Surrogate-model predictions

film of cubic CuAu3 (100) on hexagonal WSe2 (0001)
functional: ML-estimated r²SCAN+rVV10
remark: this method failed a lab check: work of separation
work per unit area to separate the interface into two free surfaces: 0.92 J m⁻²

Na (110) on top of rock salt-structured TaC (110)
functional: ML-estimated r²SCAN+rVV10
remark: this method has passed no lab check, and failed one on pairs that react
reversible work per unit area to separate the interface into two free surfaces: 1.83 J m⁻²

film of tetragonal Co2B (101) on rhombohedral Zr3O (11-23)
functional: ML-estimated r²SCAN+rVV10
work per unit area to separate the interface into two free surfaces: 4.57 J m⁻²

film of cubic LaMg2 (110) on cubic RuAl (100)
functional: ML-estimated r²SCAN+rVV10
work per unit area to separate the interface into two free surfaces: 4.23 J m⁻²